# Properties predicted by machine learning for real and hypothetical materials (not first-principles results)

formula  symmetry  system  theory  remark  result
LaIr3Au2  P6/mmm, No. 191  -  ML-r²SCAN  -  bulk modulus B_0 190 GPa
CaAs2Se4  P21/c, No. 14  iodine-for-selenium substitution (I_Se)  ML-HSE  further charges may be stable  trap level E_t − E_v (0/+1) 1.19 eV
film of tetragonal Sr2ZnN2 (110) on rhombohedral CaGa2As2 (10-14)  -  -  ML-r2SCAN+rVV10 with HSE06 band edges  -  valence band step from the substrate to the film -1.99 eV
CuZn5O6  C2/m, No. 12  -  ML-r²SCAN  without LO-TO splitting  ω_max(Γ) 537 1/cm
a-Al0.55Si0.38La0.07OxNy (N/(N+O) = 0.15)  -  -  ML-r²SCAN  a learned potential made the glass  energy of formation -2.77 eV atom⁻¹
Hg3NpO2Cl6  C2/m, No. 12  -  ML-r2SCAN+rVV10  -  average electron effective mass 13.0 m_0
F-43m ZnS(110) on Fm-3m Xe(100)  -  -  ML-r2SCAN+rVV10 with HSE06 band edges  -  valence band step from the substrate to the film 1.46 eV
CdHCl  Cmc21  -  ML-r2SCAN+rVV10  -  average electron effective mass 0.39 m_0